Estimated by a model fitted to DFT

Calculations on Be on Ga's site next to Mn on Ga's site in β-Ga2O3 in C2/m with estimated HSE06 (remark: shallow levels aren't counted) yield a 0/-1 thermodynamic level below the CBM of 2.04 eV.